Estimated by a model fitted to DFT

α-quartz SiO2 (space group P3221), Ga on Si's site next to interstitial H / ML-estimated HSE06 / complex binding energy (Ga_{Si}^{0} + H_{i}^{+} -> (Ga_{Si}–H_{i})^{+}, isolated defects minus complex): 0.66 eV
InP, Vac_{P}-Li_{i} / surrogate HSE06 (remark: shallow levels aren't counted) / E(2+/0) - E_VBM: 0.79 eV
monoclinic HfO2, Li_{i}-Mn_{i} / estimated HSE06 (remark: shallow levels aren't counted) / E(+/0) - E_VBM: 4.07 eV
hexagonal GeO2, S_{O}-N_{i} / ML-predicted HSE06 (remark: shallow levels aren't counted) / E_CBM - E(3+/2+): 4.67 eV
diamond cubic Si (space group Fd-3m), Bi on Si's site next to Pd on Si's site / ML-HSE06 (remark: shallow levels aren't counted) / E(0/-) - E_VBM: 0.88 eV
bixbyite In2O3, Ag_{In}-Na_{In} / ML-HSE06 (remark: shallow levels aren't counted) / E(3-/4-) - E_VBM: 2.48 eV
Al2O3 (space group R-3c), bismuth interstitial migration, corundum, charge state +5 / ML-estimated r2SCAN / migration barrier: 4.62 eV
α-SnO, Li_{Sn}-C_{i} / ML-estimated HSE06 / complex binding energy (Fermi energy at mid-gap, isolated defects minus complex): 1.4 eV
sinoite (Si2N2O), Be_{Si}-Cu_{i} / ML-HSE06 (remark: shallow levels aren't counted) / E_CBM - E(+/0): 5.67 eV
Ge (space group Fd-3m), Sb migration by the interstitial mechanism, diamond-cubic, charge +3 / surrogate HSE06 / migration barrier: 1.45 eV
β-Ga2O3, Sr_{Ga}-Vac_{Ga} / estimated HSE06 (remark: shallow levels aren't counted) / E(+/0) - E_VBM: 1.3 eV
wurtzite AlN (space group P63mc), P on N's site next to Y on Al's site / surrogate HSE06 (remark: shallow levels aren't counted) / E(3+/2+) - E_VBM: 0.5 eV
monoclinic ZrO2 (space group P2_1/c), W_{Zr}-Zn_{Zr} / estimated HSE06 / complex binding energy (W_{Zr}^{2+} + Zn_{Zr}^{-} -> (W_{Zr}–Zn_{Zr})^{+}, isolated defects minus complex): 0.8 eV
C (space group Fd-3m), vacancy-mediated cadmium diffusion on the carbon sublattice, diamond-cubic, charge state 0 / estimated r2SCAN / migration barrier: 9.71 eV
zincblende Si0.5Ge0.5, C_{Ge}-Vac_{Ge}, an ordered alloy / ML-estimated HSE06 (remark: shallow levels aren't counted) / E(0/-) - E_VBM: 0.49 eV
HfSiO4 (space group I41/amd), F on O's site next to S on O's site / ML-predicted HSE06 / complex binding energy (F_{O}^{-} + S_{O}^{0} -> (F_{O}–S_{O})^{-}, isolated defects minus complex): 0.49 eV